Machine-learning estimates, not calculations

estimated r²SCAN+rVV10 predicts that Nb₃B₂(110) covered by ThIr₅(101̄0) has an interface separation energy of 5.3 J m-2.
estimated r²SCAN+rVV10 predicts that I41/amd MoB(001) on P63/mmc Co(10-11) has an interface separation energy of 5.4 J m-2.